These calculated values have been blurred a little, so none is exact

Sc2O3 (Ia-3), C atom at an interstitial site, q = -2, bixbyite
functional: approximate HSE06
migration energy (in all three dimensions): 1.79 eV

Al2O3, diffusing Hf interstitials with charge +2, corundum
functional: approximate r2SCAN
migration barrier (along [0 0 1]): 2.82 eV

GeO2, interstitial Ti carrying total charge +4, α-quartz
functional: approximate r2SCAN
kinetic barrier to long-range diffusion (along [0 0 1]): 1.53 eV

SnO2 (P42/mnm), Sn-site Hf with an adjacent Sn vacancy in charge state -4, rutile
functional: approximate r2SCAN
remark: r2SCAN's barrier changed by -0.36 eV from the smaller supercell to the larger, so it may not be converged in the cell's size
hopping barrier for long-range diffusion (along [0 0 1]): 3.44 eV